Learned estimates of DFT results for known or invented materials (not first-principles results):

formula; symmetry; case; theory; result
C2H5Sb2NO6S; Pna21; -; ML-r²SCAN+rVV10; CBM effective mass 3 m0
CuAgHf2 intermetallic; No. 160; -; ML-r²SCAN+rVV10; predicted energy band gap 0.0 eV
SnBa3SeS3; No. 8; neutral vacant selenium site (Va_Se), Se-rich growth conditions; ML-r²SCAN; formation enthalpy 3.6 eV
iron vanadium sulfide FeV4S8; No. 194; (0001) slab; an ML model of the study of adsorption in HSE06+D4 (starting from r²SCAN's structures); F adsorption energy (HSE06+D4) -0.6 eV